These notes report only estimates from a machine-learned model of what the named methods would give, not calculations or measurements. Some random noise has been added.

For substitutional H on the S site and an interstitial H atom on neighbouring sites in MoS2 (P63/mmc), the pair binding energy (energy of the isolated neutral defects minus that of the neutral pair) expected from estimated HSE06 is 0.83 eV.
System: the 1NN complex of Sr at a site normally held by Te with the Mn adatom in monolayer MoTe2; functional: estimated HSE06; neutral-state binding energy: 1.8 eV.
Estimated binding energy (energy released when two neutral defects form a neutral pair) for the nearest-neighbour pair of the Se_O substitutional defect and the H_i defect in α-Al2O3 (estimated HSE06): -0.1 eV.
For Be at a site normally held by Zr adjacent to Pt at a site normally held by Si in zircon, ZrSiO4, the binding energy (separated minus paired, all defects neutral) expected from estimated HSE06 is 1.99 eV.
Using estimated HSE06, we find that the pair binding strength (energy by which the neutral pair lies below its separate neutral constituents) for Ru on the Zn sublattice in the first coordination shell of the H_O substitutional defect in ZnO (P63mc) is 1.7 eV.
The entry for one Ag atom in an interstitial position immediately neighbouring a single H atom replacing As in BAs records the estimated HSE06 defect binding energy (pair and separate parts all uncharged, positive means bound) as 4.5 eV.
In the estimated HSE06 description of the first-neighbour pair formed by an extra Zr atom between lattice sites and substitutional Br on the Se site in bulk 2H-WSe2, the pair dissociation energy (energy needed to split the neutral pair into isolated neutral defects) is 0.1 eV.
Method: estimated HSE06; property: neutral binding energy (referenced to the two isolated neutral defects, positive if pairing is favoured); structure: Ag on the Ga sublattice adjacent to Au occupying one Ga site in GaN (P63mc); value: 0.9 eV.
Estimated HSE06 puts the defect-pair binding energy (all species neutral, positive for attraction) for a defect pair in orthorhombic Si2N2O with one vanadium atom in an interstitial position next to a single Cl atom replacing O at about -0.12 eV.
Within estimated HSE06, the complex binding energy (sum of the two neutral formation energies minus that of the neutral pair) for monolayer MoTe2 containing Y substituting for Te and an extra W atom on the monolayer as nearest neighbours comes to 1.7 eV.
At the estimated HSE06 level, the binding energy for the B-on-Sc substitution directly beside the Co_i defect in bixbyite Sc2O3 (remark: all defects neutral) is about 2.9 eV.
Density functional theory with estimated HSE06 puts the binding energy (energy released when two neutral defects form a neutral pair) for an interstitial Ni atom and a single Mg atom replacing Be side by side in wurtzite BeO at 0.9 eV.
Property: binding energy (drop in energy from two distant neutral defects to one neutral pair); system: MoS2 (P63/mmc) containing a single O atom replacing S and W on the Mo sublattice as nearest neighbours; estimated HSE06 value: about 0.1 eV.
What does estimated HSE06 give for the defect-pair binding energy of one Pd atom in an interstitial position and one Co atom in an interstitial position side by side in cubic BN (remark: all defects neutral)? 3.18 eV.
The estimated HSE06 data give the binding energy (neutral pair relative to its separate neutral parts, positive if bound) for wurtzite GaN containing an interstitial Na atom and the H_N substitutional defect as nearest neighbours as about 2.72 eV.
